Learned estimates of DFT results for real and hypothetical materials (not calculations)

| Crystal | Space group | Method | Cell volume per atom [Å^3/atom] |
|---|---|---|---|
| Mg9Ni2 | P2/m, monoclinic | ML-DFT (r2SCAN) | 19.3 |
| Mn2O3S3SnZr | P21, monoclinic | ML-r2SCAN+U | 17.6 |